formula  theory  remark  work of separation [J/m²]
Re(0001) on SiO2(001) (α-cristobalite structure)  ML-r2SCAN+rVV10  this method failed a lab check  2.30
Ni(111)/Sc-terminated ScB₂(112̄1) (aluminium diboride structure)  ML-r2SCAN+rVV10  this method failed a lab check  3.10
Al(111)/Pb-terminated PbTiO₃(100) (tetragonal perovskite structure)  ML-r2SCAN+rVV10  this method failed a lab check  0.70
CuZn(110)/Si-terminated La₂SiO₅(010) (X1 oxyorthosilicate structure)  ML-r2SCAN+rVV10  this method failed a lab check  0.76
Ga(010)/Al-terminated Ti₂AlC(0001) (211 MAX structure)  ML-r2SCAN+rVV10  this method failed a lab check  2.06
Cu(111)/TiO₂(101) (anatase structure)  ML-r2SCAN+rVV10  this method failed a lab check  0.79
CuPd(110) on RhSi(001) (FeSi structure)  ML-r2SCAN+rVV10  this method failed a lab check  3.34
Ta(110) on PbWO4(101) (scheelite structure)  ML-r2SCAN+rVV10  this method failed a lab check  1.48